Within ML-HSE06 with spin–orbit coupling, a GaSb<sub>0.3125</sub>As<sub>0.6875</sub>/MgSe<sub>0.3125</sub>S<sub>0.6875</sub> heterostructure grown on InP(001) (remark: this method failed a lab check) is found to have an E<sub>v</sub>(GaAs<sub>0.6875</sub>Sb<sub>0.3125</sub>) - E<sub>v</sub>(MgS<sub>0.6875</sub>Se<sub>0.3125</sub>) of 2.36 eV. Within ML-r²SCAN, Sc5Si3 on GaN(10-10) is found to have a γ<sub>int</sub> of -0.20 J m⁻². Within ML-r2SCAN with HSE06 band edges, the oxygen self-interstitial (O<sub>i</sub>) in rhombohedral Hf<sub>3</sub>Cu<sub>4</sub>O<sub>8</sub> (space group R-3m) (remark: further charges may be stable) is found to have an ε(+1/0) − E<sub>v</sub> of 0.82 eV. Silver-site gadolinium (Gd<sub>Ag</sub>) in orthorhombic BiAgSCl<sub>2</sub> (space group Cmcm) was studied in ML-r2SCAN with HSE06 band edges (remark: further charges may be stable; 4f levels left out), where its ε(+1/0) − E<sub>v</sub> equals 1.85 eV. Within ML-r²SCAN, SiC<sub>1.041</sub> glass (ρ = 2.617 g/cm³) (remark: a learned potential made the glass) is found to have a static dielectric constant ε<sub>0</sub> of 12.3. a cubic Co<sub>2</sub>MnSi(110) contact to cubic Rb<sub>2</sub>Se(110), lattice match 2 was studied in ML-r2SCAN+rVV10 with HSE06 band edges (remark: this method failed a lab check), where its n-type Schottky barrier equals 0.26 eV. tetragonal SnIn<sub>2</sub>Sr (space group P4/mmm) was studied in ML-GGA-PBEsol, where its shear modulus of elasticity equals 21.1 GPa. monolayer antimonene on an IrO<sub>2</sub>(110) electrode was studied in ML-r2SCAN+rVV10, where its work of separation without relaxation equals 2.43 J m⁻². monolayer PdS<sub>2</sub> on a Zr(0001) electrode was studied in ML-r2SCAN+rVV10, where its work of separation without relaxation equals 6.73 J m⁻². Within ML-r2SCAN+rVV10, Hf–Si–Ti–O glass (29.3 at.% Hf, 2 at.% Si, 2 at.% Ti and 66.7 at.% O) (remark: a learned potential made the glass) is found to have a formation energy per atom of -3.66 eV per atom. LaY2VO7 (space group R-3) was studied in ML-HSE, where its estimated band gap equals 3.50 eV. triclinic Sc<sub>2</sub>Ca<sub>2</sub>Te<sub>4</sub>S<sub>3</sub> (space group P-1) was studied in ML-HSE, where its estimated band gap equals 0.79 eV. Within ML-r²SCAN, copper containing dissolved iron at 550 kelvin is found to have a free energy of solute segregation to grain boundaries of -0.15 eV. Within ML-r2SCAN+rVV10 with HSE06 band edges, monolayer SnS on Ti3C2Cl2 (remark: this method failed a lab check) is found to have an n-type Schottky barrier of 1.63 eV. largely disordered NbSc on amorphous HfSiO4 with 4.5 O/nm² between them was studied in ML-r²SCAN (remark: a learned potential made the glass; this method failed a lab check), where its EWF equals 3.76 eV. Within ML-r²SCAN, Fr3K2Rb5Cl10O40 (space group I-4m2) is found to have an optical dielectric constant calculated with r2SCAN of 2.21. Within ML-r²SCAN, Ti–Si–O–N glass (20.2 at.% Ti, 16.5 at.% Si, 43 at.% O and 20.3 at.% N) (remark: a learned potential made the glass) is found to have a formation energy per atom of -2.28 eV per atom. rhombohedral In<sub>2</sub>Cr<sub>2</sub>Zn<sub>3</sub> (space group R-3m) was studied in ML-r²SCAN, where its bulk modulus B equals 74 GPa. tetragonal ScCa<sub>2</sub>Ge<sub>2</sub> (space group P4/mmm) was studied in ML-r²SCAN, where its formation energy per atom equals -0.68 eV per atom. YPd3 on Si(110) was studied in ML-r2SCAN with HSE06 band edges (remark: this method failed a lab check), where its n-type Schottky barrier equals 0.58 eV. cubic Na<sub>2</sub>SiCl<sub>6</sub> (space group Fm-3m) was studied in ML-r²SCAN, where its shear modulus of elasticity equals 9.0 GPa. the ScIn<sub>3</sub>/InGaAs<sub>2</sub>(001) contact was studied in ML-r2SCAN with HSE06 band edges (remark: this method failed a lab check), where its n-type Schottky barrier equals -0.40 eV. Within ML-r²SCAN, the ZrCr<sub>2</sub>/CdSe(0001) contact is found to have a γ<sub>int</sub> of -0.26 J m⁻². orthorhombic Pd<sub>6</sub>Mo<sub>8</sub>Sn<sub>8</sub>Mn<sub>2</sub>Th (001) (space group Immm) was studied in ML-r²SCAN, where its surface energy per unit area equals 1.27 J m⁻².